CaMgIn2 (Pm-3m), (100) surface; ML-r2SCAN; work function φ: 3.67 eV
crystalline IrMo/amorphous Al2O3 gate stack; ML-r2SCAN (remark: a learned potential made the glass); work of adhesion W_ad for rigid separation: 2.37 J/m²
Ba2Se4Si (P2_1/m), F incorporated on the Se sublattice (F_Se), at the allowed chemical potentials that minimize its formation energy; ML-r²SCAN+rVV10 with HSE06 band edges (remark: further charges may be stable); formation energy ΔE_f with the Fermi level at the center of the bandgap: 1.43 eV
InxAl1−xAs (x = 0.4375)/InxAl1−xAs (x = 0.375) grown on InP(001); ML-HSE06+SOC (remark: this method failed a lab check); E_c(In0.375Al0.625As) - E_c(In0.4375Al0.5625As): 0.09 eV
NbNiAl (Imma); ML-r2SCAN; shear modulus: 117 GPa
nickel antimony sulfide(100) surface (P2_13); ML-r2SCAN; ΔE_COOH* (r2SCAN): -0.49 eV
Cmcm HfTe5(010) on Fd-3m C(111); ML-r²SCAN+rVV10 with HSE06 band edges (remark: this method failed a lab check); Schottky barrier to the conduction band: 3.62 eV
F4GaNa (P4/nbm); ML-HSE06; predicted energy gap: 7.80 eV
LiCaP (Imm2), P and Li on each other's sites, charge: 0; ML-r²SCAN+rVV10; antisite pair formation energy (nearby sites): 4.00 eV
Ir3O6Tm (C2/m); ML-r2SCAN; bulk elastic modulus: 173 GPa
amorphous SiO2/HfO2 with a mixed-oxide dipole layer (50% Dy, 50% Gd); ML-r2SCAN (remark: a learned potential made the glass; this method failed a lab check; the HfO2 is largely crystalline); ΔVt: -0.416 V
BaNbO6Sb (P-31c), K incorporated on the Ba sublattice (K_Ba); ML-DD-RSH-CAM (remark: further charges may be stable); (0/−1) acceptor level above the valence band: 1.93 eV
K2S4W(001) surface (C2/m); ML-r²SCAN+rVV10; valence band maximum below the vacuum level: 5.66 eV
lithium arsenate (P2/c); ML-r2SCAN; hole eff. mass: 3.7 m0
Br2Cl4O6S9 (C2); ML-r²SCAN+rVV10; m_e*: 5.3 m0
crystalline IrPt/amorphous HfO2 gate stack; ML-r2SCAN (remark: a learned potential made the glass); work of adhesion W_ad for rigid separation: 1.41 J/m²